{"formula": "CuSi2", "sg": "Fm-3m", "case": "(100) surface", "xc": "ML-DFT (r2SCAN)", "γ_surf [J m⁻²]": 0.9}
{"formula": "BaTa5O8", "sg": "P4/m", "case": "(310) surface", "xc": "an ML model of the study of adsorption in HSE06 (starting from r2SCAN+rVV10's structures)", "energy of adsorption of CO from the Heyd–Scuseria–Ernzerhof (HSE06) functional [eV]": -2.5}
{"formula": "Th6TeMoO16", "sg": "P-1", "xc": "ML-hybrid DFT (HSE06)", "estimated band gap [eV]": 1.9}
{"formula": "TiTlCl3", "sg": "C2/m", "xc": "ML-DFT (r2SCAN)", "ε_elec from r2SCAN": 4.1}